A fitted model's guesses for real and hypothetical materials (not first-principles results):

Within ML-r²SCAN+rVV10, palladium(001) deposited on beryllium aluminate (101) (remark: this method failed a lab check) is found to have a separation work of 1.39 J/m².
Within ML-r²SCAN+rVV10, chromium(110) deposited on Si-terminated lanthanum oxyorthosilicate (010) (remark: this method failed a lab check) is found to have a separation work of 1.39 J/m².
potassium(110) deposited on lithium fluoride (001) was studied in ML-r²SCAN+rVV10 (remark: this method failed a lab check), where its separation work equals 0.19 J/m².
Within ML-r²SCAN+rVV10, CuPd(110) deposited on potassium tantalate (110) (remark: this method failed a lab check) is found to have a separation work of 0.93 J/m².
Within ML-r²SCAN+rVV10, iron(110) deposited on zirconium monosilicide (210) (remark: this method failed a lab check) is found to have a separation work of 3.61 J/m².
Within ML-r²SCAN+rVV10, Ru(0001) on GaN(11−20) (wurtzite structure) (remark: this method failed a lab check) is found to have a separation work of 2.46 J/m².
tantalum(110) deposited on sodium fluoride (110) was studied in ML-r²SCAN+rVV10 (remark: this method failed a lab check), where its separation work equals 0.91 J/m².
Within ML-r²SCAN+rVV10, titanium nitride (001) deposited on Mo-terminated trimolybdenum silicide (001) (remark: this method failed a lab check) is found to have a separation work of 2.33 J/m².
Pt3Sn(111) deposited on divanadium carbide (110) was studied in ML-r²SCAN+rVV10 (remark: this method failed a lab check), where its separation work equals 4.09 J/m².
Within ML-r²SCAN+rVV10, iron(110) deposited on osmium diboride (110) (remark: this method failed a lab check) is found to have a separation work of 4.65 J/m².
Within ML-r²SCAN+rVV10, gallium(010) deposited on tantalum(V) nitride (110) (remark: this method failed a lab check) is found to have a separation work of 1.22 J/m².
Within ML-r²SCAN+rVV10, Pt(111) on Mo-ended Mo3Si(001) (A15 structure) (remark: this method failed a lab check) is found to have a separation work of 4.63 J/m².
Within ML-r²SCAN+rVV10, hafnium(0001) deposited on quartz-type germanium dioxide (0001) (remark: this method failed a lab check) is found to have a separation work of 4.22 J/m².
Within ML-r²SCAN+rVV10, W(110) on NaTaO3(120) (orthorhombic perovskite structure) (remark: this method failed a lab check) is found to have a separation work of 1.62 J/m².
Within ML-r²SCAN+rVV10, sodium(110) deposited on zinc oxide (10−10) (remark: this method failed a lab check) is found to have a separation work of 1.04 J/m².
CuZn(110) deposited on ditungsten carbide (111) was studied in ML-r²SCAN+rVV10 (remark: this method failed a lab check), where its separation work equals 2.95 J/m².
Within ML-r²SCAN+rVV10, nickel(111) deposited on Mo-terminated molybdenum monocarbide (0001) (remark: this method failed a lab check) is found to have a separation work of 5.02 J/m².
Within ML-r²SCAN+rVV10, lanthanum(111) deposited on niobium monoboride (111) (remark: this method failed a lab check) is found to have a separation work of 2.99 J/m².
Within ML-r²SCAN+rVV10, aluminum(111) deposited on yttrium fluoride (010) (remark: this method failed a lab check) is found to have a separation work of 0.26 J/m².
Hf(0001) on YTaO4(010) (M′-fergusonite structure) was studied in ML-r²SCAN+rVV10 (remark: this method failed a lab check), where its separation work equals 1.93 J/m².
osmium(0001) deposited on lanthanum oxybromide (001) was studied in ML-r²SCAN+rVV10 (remark: this method failed a lab check), where its separation work equals 0.48 J/m².
Within ML-r²SCAN+rVV10, antimony(0001) deposited on Ti-terminated titanium diboride (0001) (remark: this method failed a lab check) is found to have a separation work of 2.25 J/m².
Within ML-r²SCAN+rVV10, Bi(0001) on Y2SiO5(−111) (X2 oxyorthosilicate structure) (remark: this method failed a lab check) is found to have a separation work of 0.42 J/m².
thallium(0001) deposited on zinc metatitanate (0001) was studied in ML-r²SCAN+rVV10 (remark: this method failed a lab check), where its separation work equals 0.73 J/m².
Within ML-r²SCAN+rVV10, Au(001) on Bi2O3(−101) (bismite structure) (remark: this method failed a lab check) is found to have a separation work of 0.71 J/m².
strontium(111) deposited on Si-terminated trimolybdenum silicide (110) was studied in ML-r²SCAN+rVV10 (remark: this method failed a lab check), where its separation work equals 1.93 J/m².
cobalt(0001) deposited on calcium tungstate (001) was studied in ML-r²SCAN+rVV10 (remark: this method failed a lab check), where its separation work equals 0.76 J/m².
Within ML-r²SCAN+rVV10, potassium(110) deposited on ZrO2-terminated barium zirconate (001) (remark: this method failed a lab check) is found to have a separation work of 0.61 J/m².
Within ML-r²SCAN+rVV10, calcium(001) deposited on Sr-terminated SrVO3(001) (remark: this method failed a lab check) is found to have a separation work of 1.28 J/m².
Within ML-r²SCAN+rVV10, zinc(0001) deposited on strontium fluoride (111) (remark: this method failed a lab check) is found to have a separation work of 0.36 J/m².
Zn(0001) on W-ended W2B(001) (CuAl2 structure) was studied in ML-r²SCAN+rVV10 (remark: this method failed a lab check), where its separation work equals 3.31 J/m².
strontium(001) deposited on Si-terminated titanium silicon carbide (0001) was studied in ML-r²SCAN+rVV10 (remark: this method failed a lab check), where its separation work equals 1.95 J/m².